Estimated by a model fitted to DFT

At the estimated r²SCAN+rVV10 level, a hexagonal Ti2InN (0001)/tetragonal Bi2O2Te (103) junction (remark: this method failed a lab check: work of separation) shows a work per unit area to separate the interface into two free surfaces of 3.76 J/m^2.
According to estimated r²SCAN+rVV10, a trigonal SrMg2As2 (0001)/hexagonal Na3P (0001) junction has a work per unit area to separate the interface into two free surfaces of 0.72 J/m^2.
According to estimated r²SCAN+rVV10, W (110)/Ti-terminated PbTiO3 (100) (remark: this method failed a lab check: a work of adhesion's change between two substrates) has a reversible work per unit area to separate the interface into two free surfaces of 2.44 J/m^2.
According to estimated r²SCAN+rVV10, an orthorhombic KO (111)/tetragonal Ba2ZnN2 (101) junction has a work per unit area to separate the interface into two free surfaces of 0.63 J/m^2.
At the estimated r²SCAN+rVV10 level, an orthorhombic SrNbO3 (010)/cubic HoRh (111) junction shows a work per unit area to separate the interface into two free surfaces of 2.75 J/m^2.
At the estimated r²SCAN+rVV10 level, a cubic La2Zr2O7 (110)/cubic Cu3VSe4 (110) junction shows a work per unit area to separate the interface into two free surfaces of 0.73 J/m^2.
According to estimated r²SCAN+rVV10, a monoclinic MnPS3 (001)/hexagonal MoSe2 (0001) junction has a work per unit area to separate the interface into two free surfaces of 0.31 J/m^2.
At the estimated r²SCAN+rVV10 level, P63/mmc MnSb(10-11) on Pbcn W2C(010) shows a work per unit area to separate the interface into two free surfaces of 3.21 J/m^2.
According to estimated r²SCAN+rVV10, a cubic Co2MnSi (110)/cubic Co2FeGa (100) junction has a work per unit area to separate the interface into two free surfaces of 4.39 J/m^2.
According to estimated r²SCAN+rVV10, a cubic Pd3Sn (111)/hexagonal LaZn5 (11-21) junction has a work per unit area to separate the interface into two free surfaces of 2.69 J/m^2.
According to estimated r²SCAN+rVV10, an orthorhombic Ca2Ga2O5 (010)/orthorhombic Ta3N5 (001) junction has a work per unit area to separate the interface into two free surfaces of 2.1 J/m^2.
At the estimated r²SCAN+rVV10 level, an orthorhombic YGe (010)/cubic Cu (100) junction shows a work per unit area to separate the interface into two free surfaces of 2.55 J/m^2.
At the estimated r²SCAN+rVV10 level, Pm-3m SrMg(110) on F-43m BeTe(110) (remark: this method failed a lab check: work of separation) shows a work per unit area to separate the interface into two free surfaces of 1.06 J/m^2.
According to estimated r²SCAN+rVV10, Fm-3m Xe(111) on I-42d AgAlTe2(110) has a work per unit area to separate the interface into two free surfaces of 0.17 J/m^2.
At the estimated r²SCAN+rVV10 level, Fm-3m NdTe(100) on Fd-3m LaRu2(111) shows a work per unit area to separate the interface into two free surfaces of 1.86 J/m^2.
According to estimated r²SCAN+rVV10, an orthorhombic YSi (001)/cubic Na (100) junction has a work per unit area to separate the interface into two free surfaces of 0.75 J/m^2.
At the estimated r²SCAN+rVV10 level, a tetragonal SnO (001)/orthorhombic FeSe2 (101) junction shows a work per unit area to separate the interface into two free surfaces of 0.33 J/m^2.
At the estimated r²SCAN+rVV10 level, an orthorhombic BaB2Se6 (001)/cubic GaP (110) junction shows a work per unit area to separate the interface into two free surfaces of 0.27 J/m^2.
According to estimated r²SCAN+rVV10, a monoclinic BiSe2 (100)/cubic BaZrO3 (110) junction has a work per unit area to separate the interface into two free surfaces of 1.18 J/m^2.
At the estimated r²SCAN+rVV10 level, a hexagonal Mg (10-10)/cubic GaSb (100) junction (remark: this method failed a lab check: work of separation) shows a work per unit area to separate the interface into two free surfaces of 1.13 J/m^2.
According to estimated r²SCAN+rVV10, Cc Cu2SnS3(010) on P-4m2 AlGaAs2(100) [zincblende (110)] has a work per unit area to separate the interface into two free surfaces of 1.76 J/m^2.
At the estimated r²SCAN+rVV10 level, a tetragonal CdSnAs2 (100)/cubic RuSe2 (100) junction shows a work per unit area to separate the interface into two free surfaces of 1.14 J/m^2.
At the estimated r²SCAN+rVV10 level, an orthorhombic LaBO3 (101)/orthorhombic GeAsSe (001) junction shows a work per unit area to separate the interface into two free surfaces of 0.36 J/m^2.
According to estimated r²SCAN+rVV10, a cubic Na (110)/tetragonal La2O2Te (103) junction (remark: this method failed a lab check: work of separation) has a work per unit area to separate the interface into two free surfaces of 0.54 J/m^2.